Output of a DFT surrogate for known or invented materials

We ran ML-r2SCAN meta-GGA on ScTiGaFe (R3̄m) and found that its Debye temperature is 384 K.
When Zr₃Mn₄AgPd₄ (P1̄) is calculated with ML-r2SCAN meta-GGA (remark: probably metallic, and in good metals electrons carry most of the heat), the κL,min is 0.817 W/(m·K).